Estimates, from a fitted model

For each compound: ML-estimated melting point [K]; ML-estimated θ_D [K]; ML-estimated Young modulus [GPa]; ML-estimated heat of formation [eV/atom]
CuSb2 = 760 238 85 -0.03
Te₄MnSbAl = 960 170 39.1 -0.41
FePIr = 1500 323 243 -0.49
MgGe = 980 347 77 -0.21
Ce₃Sn₅ = 1500 210 83 -0.74
ErCd5 [P63/mmc] = 1000 218 82 -0.25
CsTiTe₈P₂ = 810 129 20.9 -0.41
Mn₂Ni [I4/mcm, #140] = 1400 404 167 -0.12
AgAs(CO)₄ = 580 200 18.4 -0.46
Mn₂Mo [P6₃/mmc, #194] = 1800 445 256 -0.05
NbFePb₃O₁₀ = 1400 353 151 -1.54
Rb₃EuCl₆ = 980 153 19.1 -2.35
V1.87Hf0.13O3 = 2100 582 211 -2.63
ZrTi2 = 1700 305 95 -0.04
La₆TeO₁₂ = 2400 392 155 -3.36
SiPdPt = 1500 278 167 -0.71
NbN₂ = 2000 710 486 -0.73
MgGeAs₂ = 1100 296 71 -0.34
Cs₈LaBi₂Cl₁₇ = 880 133 17.3 -1.99
In₂CuTe₃I [F4̄3m, #216] = 980 162 36.0 -0.40
KZnBr₃ = 620 145 18.3 -1.53
Cd₂Si = 850 273 83 0.02
PrYO₃ = 2400 442 179 -3.84
Ti₀.₇Cr₂.₃ = 1900 541 237 -0.03
Cl₄Sn = 290 135 11.8 -1.07
LaNdO₃ = 2500 381 152 -3.74
Rb3SmBr6 [Fm-3m] = 1000 124 16.1 -2.11
PH₃ = 210 235 9.9 0.02
Cs₀.₈₂K₁.₁₈ = 330 58.2 2.22 -0.04
ErAgS₂ [P2₁/c, #14] = 1500 235 70 -1.52
Tb₃FeBr₆F₆ = 1000 199 39.5 -2.87
Pd₁₁Ge₂ = 1400 272 137 -0.29